Properties predicted by machine learning for possibly hypothetical materials (not calculations).

ML-r²SCAN run on cubic La2LuMgScO7 (space group P23, #195), Sc–Lu exchange defect, charge: 0 finished: defect formation energy E_form of a closely spaced antisite pair = -0.20 eV
ML-r²SCAN run on triclinic C16H15NO2 (space group P-1, #2), N–C exchange defect, charge: 0 finished: defect formation energy E_form of a closely spaced antisite pair = 0.38 eV
ML-r²SCAN run on orthorhombic La4GeTe4 (space group Cmce, #64), La–Te exchange defect, charge: 0 finished: defect formation energy E_form of a closely spaced antisite pair = 5.53 eV
ML-r²SCAN run on Mg5VRh6 (space group Cmmm), V and Rh on each other's sites, charge: 0 finished: defect formation energy E_form of a closely spaced antisite pair = 1.31 eV
ML-r²SCAN run on hexagonal TiVWB6 (space group P-6m2, #187), W–Ti exchange defect, charge: 0 finished: defect formation energy E_form of a closely spaced antisite pair = 0.06 eV
ML-r²SCAN run on orthorhombic calcium gallate (space group Pnma, #62), Ca–Ga exchange defect, charge: 0 finished: defect formation energy E_form of a closely spaced antisite pair = 2.48 eV
ML-r²SCAN run on orthorhombic SrPtMg3 (space group Cmcm, #63), Mg–Pt exchange defect, charge: 0 finished: defect formation energy E_form of a closely spaced antisite pair = 1.63 eV
ML-r²SCAN run on tetragonal RbBeAs (space group P4/nmm, #129), Be–Rb exchange defect, charge: 0 finished: defect formation energy E_form of a closely spaced antisite pair = 3.97 eV
ML-r2SCAN+rVV10 run on monoclinic Tl3Pm2ErTe6 (space group C2/m, #12), Er–Pm exchange defect, charge: 0 finished: defect formation energy E_form of a closely spaced antisite pair = -0.01 eV
ML-r²SCAN run on tetragonal MgZnSn2As4 (space group I-4, #82), Mg–Zn exchange defect, charge: 0 finished: defect formation energy E_form of a closely spaced antisite pair = -0.03 eV
ML-r²SCAN run on orthorhombic VMg10 (space group Cmcm, #63), Mg–V exchange defect, charge: 0 finished: defect formation energy E_form of a closely spaced antisite pair = 0.38 eV
ML-r²SCAN run on rhombohedral Ba2Y12Al5 (space group R-3m, #166), Al–Y exchange defect, charge: 0 finished: defect formation energy E_form of a closely spaced antisite pair = 1.05 eV
ML-r²SCAN run on triclinic PbTe23S12O84 (space group P1, #1), S–Te exchange defect, charge: 0 finished: defect formation energy E_form of a closely spaced antisite pair = 0.48 eV
ML-r2SCAN+rVV10 run on tetragonal NaHg2InTe4 (space group I-4, #82), Hg–In exchange defect, charge: 0 finished: defect formation energy E_form of a closely spaced antisite pair = 0.22 eV
ML-r2SCAN+rVV10 run on Ga8SbP7 (space group F-43m), P and Sb on each other's sites, charge: 0 finished: defect formation energy E_form of a closely spaced antisite pair = -0.36 eV
ML-r²SCAN run on hexagonal scandium disilicide (space group P6_222, #180), Si–Sc exchange defect, charge: 0 finished: defect formation energy E_form of a closely spaced antisite pair = 3.44 eV
ML-r²SCAN run on tetragonal Fe2Al (space group I4/mmm, #139), Al–Fe exchange defect, charge: 0 finished: defect formation energy E_form of a closely spaced antisite pair = 0.30 eV
ML-r²SCAN run on tetragonal holmium oxybromide (space group P4/nmm, #129), Ho–O exchange defect, charge: 0 finished: defect formation energy E_form of a closely spaced antisite pair = 11.68 eV
ML-r²SCAN run on monoclinic Th2C2Te (space group C2/c, #15), Th–Te exchange defect, charge: 0 finished: defect formation energy E_form of a closely spaced antisite pair = 6.91 eV
ML-r²SCAN run on rhombohedral NiMnTe3 (space group R-3, #148), Mn–Te exchange defect, charge: 0 finished: defect formation energy E_form of a closely spaced antisite pair = 2.69 eV
ML-r²SCAN run on Mg8Zn2Sn (space group C2/m), Sn and Mg on each other's sites, charge: 0 finished: defect formation energy E_form of a closely spaced antisite pair = 0.58 eV
ML-r²SCAN run on YPt5Al2 (space group I4/mmm), Al and Pt on each other's sites, charge: 0 finished: defect formation energy E_form of a closely spaced antisite pair = 2.24 eV
ML-r²SCAN run on monoclinic Fe5Ge (space group P2/m, #10), Fe–Ge exchange defect, charge: 0 finished: defect formation energy E_form of a closely spaced antisite pair = 0.01 eV
ML-r²SCAN run on tetragonal Mg(BC4N4)2·2H2O (space group I-42d, #122), B–Mg exchange defect, charge: 0 finished: defect formation energy E_form of a closely spaced antisite pair = 3.93 eV
ML-r²SCAN run on tetragonal Ce3SeS2 (space group I4/mmm, #139), Se–Ce exchange defect, charge: 0 finished: defect formation energy E_form of a closely spaced antisite pair = 7.00 eV
ML-r²SCAN run on hexagonal Zn3In (space group P6_3/mmc, #194), Zn–In exchange defect, charge: 0 finished: defect formation energy E_form of a closely spaced antisite pair = 0.30 eV
ML-r²SCAN run on monoclinic YPd2Sn (space group P2_1/m, #11), Pd–Y exchange defect, charge: 0 finished: defect formation energy E_form of a closely spaced antisite pair = 2.47 eV
ML-r²SCAN run on rhombohedral Y9Al6Pd16O4 (space group R-3, #148), Al–Y exchange defect, charge: 0 finished: defect formation energy E_form of a closely spaced antisite pair = 1.83 eV
ML-r²SCAN run on orthorhombic dicalcium cuprate (space group Immm, #71), Ca–Cu exchange defect, charge: 0 finished: defect formation energy E_form of a closely spaced antisite pair = 3.50 eV
ML-r²SCAN run on orthorhombic Li3Mg2Ag3Se8 (space group Cmcm, #63), Mg–Ag exchange defect, charge: 0 finished: defect formation energy E_form of a closely spaced antisite pair = 0.18 eV
ML-r²SCAN run on monoclinic Ca2SrMn3F14 (space group C2/c, #15), Ca–Sr exchange defect, charge: 0 finished: defect formation energy E_form of a closely spaced antisite pair = 0.18 eV
ML-r²SCAN run on LaCoIn5 (space group P4/mmm), In and Co on each other's sites, charge: 0 finished: defect formation energy E_form of a closely spaced antisite pair = 2.10 eV